Estimated by a model fitted to DFT

monoclinic HfO2, B on Hf's site next to Lu on Hf's site
functional: ML-estimated HSE06
binding energy (positive if they attract) (B_Hf(-1) + Lu_Hf(-1) → B_Hf–Lu_Hf(-2)): 0.16 eV

sinoite (Si2N2O), single Mn interstitial in the first coordination shell of Ni at an interstitial site
functional: ML-predicted HSE06
fixed-charge binding energy (q = -2): 0.46 eV

Hf0.5Zr0.5O2 in hafnia's polar orthorhombic form, with Hf and Zr in alternate (001) planes, interstitial Fe next to interstitial H
functional: ML-estimated HSE06
energy gain upon Fe_i(0) + H_i(-1) → Fe_i–H_i(-1): 0.34 eV

wurtzite ZnO (P63mc), V_Zn defect in the first coordination shell of the P_O substitutional defect
functional: surrogate HSE06
energy lowering upon pairing, P_O(+3) + v_Zn(0) → P_O–v_Zn(+3): 6 eV

m-ZrO2, complex of the N interstitial and the vanadium interstitial
functional: estimated DFT-HSE06
complex binding energy (positive if bound) for N_i′′ + vanadium_i′ → (N_i-vanadium_i)′′′: 0.27 eV

ZrSiO4 (I41/amd), extra Mn atom between lattice sites with the Nb-on-Zr substitution as its nearest neighbour
functional: ML-estimated HSE06
fixed-charge binding energy (q = -2): 0.39 eV

magnesium oxide (MgO), interstitial Cu atom next to an interstitial vanadium atom
functional: ML-estimated HSE06 hybrid DFT
binding energy (positive if they attract) (Fermi level at the conduction band's bottom): 1.02 eV

rutile SnO2, substitutional gallium on the tin sublattice next to an extra, interstitial nickel atom
functional: ML-predicted HSE06
binding energy (positive if they attract) (Ga_Sn(0) + Ni_i(+2) → Ga_Sn–Ni_i(+2)): 1.33 eV